Machine-learning estimates, not calculations

We ran surrogate r2SCAN+rVV10 on Fm-3m Co2FeGa(111) on Cmcm Fe3Al2Si4(010) and found that its work of separation per unit area is 4.69 J/m2.
We ran surrogate r2SCAN+rVV10 on YGe (111) (Cmcm)/Co2MnGe (100) (Fm-3m) and found that its work of separation per unit area is 3.29 J/m2.
When Cu2ZnGeTe4 (100) (I-4)/CdS (100) (F-43m) is calculated with surrogate r2SCAN+rVV10, the work of separation per unit area is 1.46 J/m2.
When a Ba (110)/orthorhombic perovskite-type LaInO3 (010) stack is calculated with surrogate r2SCAN+rVV10 (remark: this method failed a lab check: a work of adhesion's change between two substrates), the interface separation energy is 3.02 J/m2.
When CoPt (001) (P4/mmm)/Ca2Ta2O7 (100) (Fd-3m) is calculated with surrogate r2SCAN+rVV10 (remark: this method failed a lab check: work of separation), the work of separation per unit area is 1.18 J/m2.
We ran surrogate r2SCAN+rVV10 on P63/mmc WSe2(0001) on P42/m La2Pd2O5(100) and found that its work of separation per unit area is 0.4 J/m2.
We ran surrogate r2SCAN+rVV10 on Be (0001) (P63/mmc)/LaBi (100) (Fm-3m) and found that its work of separation per unit area is 1.41 J/m2.
When Fd-3m Fe3O4(111) on Pbam Ca2SnO4(010) is calculated with surrogate r2SCAN+rVV10 (remark: this method failed a lab check: work of separation), the work of separation per unit area is 1.88 J/m2.
We ran surrogate r2SCAN+rVV10 on ZrB2 (10-11) (P6/mmm)/PtSn2 (110) (Fm-3m) and found that its work of separation per unit area is 2.24 J/m2.
When a Cr (110)/anti-anatase-type Mo2N (100) stack is calculated with surrogate r2SCAN+rVV10 (remark: this method has passed no lab check, and failed one on pairs that react), the interface separation energy is 3.94 J/m2.
When PdHg (101) (P4/mmm)/InGaAs2 (001) (P-4m2) [zincblende (100)] is calculated with surrogate r2SCAN+rVV10 (remark: this method failed a lab check: work of separation), the work of separation per unit area is 1.21 J/m2.
When Ca2Sn (001) (Pnma)/CaMg2N2 (0001) (P-3m1) is calculated with surrogate r2SCAN+rVV10, the work of separation per unit area is 0.91 J/m2.
We ran surrogate r2SCAN+rVV10 on a Pt3Sn (111)/C-ended tungsten carbide-type WC (0001) stack (remark: this method has passed no lab check, and failed one on pairs that react) and found that its interface separation energy is 4.14 J/m2.
When Ag (100) (Fm-3m)/TeO3 (11-20) (R-3c) is calculated with surrogate r2SCAN+rVV10 (remark: this method failed a lab check: work of separation), the work of separation per unit area is 2.13 J/m2.
We ran surrogate r2SCAN+rVV10 on CuAu(101) on Mo-ended Mo3Si(110) (A15 structure) (remark: this method has passed no lab check, and failed one on pairs that react) and found that its interface separation energy is 3.42 J/m2.
When MgO (100) (Fm-3m)/NbRuSb (110) (F-43m) is calculated with surrogate r2SCAN+rVV10, the work of separation per unit area is 0.9 J/m2.
We ran surrogate r2SCAN+rVV10 on MoC (10-11) (P-6m2)/Ti2O (01-11) (P-3m1) and found that its work of separation per unit area is 3.62 J/m2.
When I4/mcm V5Si3(100) on Pm-3m AuZn(100) is calculated with surrogate r2SCAN+rVV10, the work of separation per unit area is 3.51 J/m2.
When a Cu3Au (111)/rock salt-type LiF (110) stack is calculated with surrogate r2SCAN+rVV10 (remark: this method failed a lab check: a work of adhesion's change between two substrates), the interface separation energy is 0.54 J/m2.
When NiSb (10-11) (P63/mmc)/Ir2P (111) (Fm-3m) is calculated with surrogate r2SCAN+rVV10, the work of separation per unit area is 2.93 J/m2.
We ran surrogate r2SCAN+rVV10 on Pm-3m PrCd(111) on Pm-3m MgAg(100) and found that its work of separation per unit area is 1.95 J/m2.
When Pnma YScO3(110) on R-3 La4Ti3O12(01-12) is calculated with surrogate r2SCAN+rVV10, the work of separation per unit area is 2.3 J/m2.
When ZrTe3 (001) (P21/m)/InP (110) (F-43m) is calculated with surrogate r2SCAN+rVV10 (remark: this method failed a lab check: work of separation), the work of separation per unit area is 0.45 J/m2.
We ran surrogate r2SCAN+rVV10 on PtCoO2 (01-12) (R-3m)/LaRh (111) (Cmcm) and found that its work of separation per unit area is 2.65 J/m2.